Machine-learning estimates, not calculations

formula  method  remark  work of separation [J/m²]
cubic tantalum nitride (100)/hexagonal molybdenum ditelluride (0001)  surrogate r²SCAN+rVV10  this method failed a lab check: work of separation  0.94
Pnma YCuS2(001) on I4/mmm Bi2O2Se(101)  surrogate r²SCAN+rVV10  -  0.53
nickel(111) on rutile-structured titanium dioxide (110)  surrogate r²SCAN+rVV10  this method failed a lab check: a work of adhesion's change between two substrates  1.49
C2/m Sr2Ru3O10(100) on P4/mmm PdHg(110)  surrogate r²SCAN+rVV10  -  0.73
P-421c Pd4S(100) on Fm-3m NiSi2(110)  surrogate r²SCAN+rVV10  -  3.53
Pm-3m TbZn(110) on I4/mcm CuAl2(211)  surrogate r²SCAN+rVV10  -  2.35
P-4m2 AlInAs2(100) [zincblende (110)] on F-43m CuI(110)  surrogate r²SCAN+rVV10  -  1.01
rutile iridium oxide (110)/A15 Nb3Au(111)  surrogate r²SCAN+rVV10  -  4.83